# Machine-learning estimates for materials that may not exist (not calculations)

ML-r2SCAN meta-GGA run on amorphous Ta64B31Si5 (remark: a learned potential made the glass) finished: formation energy = -0.26 eV/atom
ML-r2SCAN+rVV10 and HSE06 run on As2TeSe2 (P21/c) finished: static dielectric constant = 13.8
ML-r2SCAN with HSE06 band edges run on HfRbS2F (P21/m), V_F, at the allowed chemical potentials that minimize its formation energy (remark: further charges may be stable) finished: formation energy with Fermi level in mid gap = -0.25 eV
ML-r2SCAN+rVV10 run on PaAc2Li2Cs2Te3S4 (Cmcm) finished: formation energy = -1.83 eV/atom
ML-r2SCAN meta-GGA run on In2NiCoLa6 (P-1) finished: estimated band gap = 0.00 eV
ML-r2SCAN meta-GGA run on VWCo2 (P21/m) finished: estimated band gap = 0.00 eV
ML-HSE06 hybrid DFT run on Gd16O23 (P1) finished: estimated band gap = 2.00 eV
ML-r2SCAN meta-GGA run on Ta4Ti4InSb3O24 (C2) finished: bulk modulus = 131 GPa
ML-r2SCAN meta-GGA run on Sn5Y6La3Li8C11 (R3m) finished: shear modulus = 47.2 GPa
ML-r2SCAN+rVV10 run on Os(0001) on Mo2N(100) (anti-anatase structure) (remark: this method failed a lab check) finished: work of separation = 4.46 J/m²
ML-r2SCAN meta-GGA run on In2O2Te (I4/mmm), (001) slab finished: surface energy = 0.51 J/m2
ML-r2SCAN with HSE06 band edges run on SiS2O6 (P21/c), N_O (remark: further charges may be stable) finished: transition level above valence band (+1/0) = 1.25 eV
ML-DD-RSH-CAM run on GaZn3LiS5 (P1), N_S (remark: further charges may be stable) finished: transition level above valence band (0/-1) = 1.09 eV
ML-HSE06 hybrid DFT run on CuGePS (R3m), Te_Cu (remark: further charges may be stable) finished: transition level above valence band (+1/0) = 0.52 eV
ML-r2SCAN meta-GGA run on Rh3Ge (I4/mmm), (112) slab finished: adsorption energy of CO by r2SCAN = -2.31 eV
ML-r2SCAN meta-GGA run on BeAgTlF4 (P31m) finished: electron effective mass = 0.74 m_e
ML-r2SCAN meta-GGA run on Co2Fe5As3 (C2/m) finished: formation energy = -0.03 eV/atom
ML-r2SCAN meta-GGA run on Pd5Y4Sr (P4/mmm) finished: estimated band gap = 0.00 eV
ML-r2SCAN meta-GGA run on PrH3 (Cmcm) (remark: without LO-TO splitting) finished: highest zone-center phonon = 1283 cm-1
ML-r2SCAN meta-GGA run on Nb3In on Si (111) finished: interface energy = -0.03 J/m²
ML-r2SCAN meta-GGA run on Ba2Si5As8 (Pmn21), (100) slab finished: ionization potential = 4.51 eV
ML-r2SCAN+rVV10 run on RhSr2Si (R3m) finished: estimated band gap = 0.00 eV
ML-r2SCAN meta-GGA run on TiPtRuIr (Pmmm) finished: shear modulus = 163 GPa
ML-r2SCAN+rVV10 with HSE06 band edges run on Cr (110)/Y2O3 (110) (bixbyite type) finished: electron barrier = 1.60 eV
ML-HSE06 hybrid DFT run on TaCa2N3 (Cmc21) finished: estimated band gap = 3.82 eV
ML-HSE06+D3 run on Bi2Ba3Se6 (C2/m) finished: estimated band gap = 1.30 eV
ML-r2SCAN with HSE06 band edges run on YZn3 on Si (100) (remark: this method failed a lab check) finished: electron barrier = 0.15 eV
ML-r2SCAN meta-GGA run on HfO2 with a crystalline VN overlayer (remark: a learned potential made the glass; this method failed a lab check) finished: effective work function = 4.07 eV
ML-HSE06+D3 run on Ta2SnO6 (P-1) finished: estimated band gap = 3.12 eV
ML-r2SCAN+rVV10 run on Pb (100)/monolayer BiOCl contact finished: unrelaxed work of separation = 0.25 J/m²
ML-r2SCAN with HSE06 band edges run on GaInZnO4 (R3m), Mn_In, at the allowed chemical potentials that minimize its formation energy (remark: further charges may be stable) finished: formation energy with Fermi level in mid gap = 0.18 eV
ML-r2SCAN with HSE06 band edges run on Ba2CaTeO6 (Fm-3m), Sn on Te's site, in the growth that favours it most (remark: further charges may be stable) finished: formation energy with Fermi level in mid gap = 0.02 eV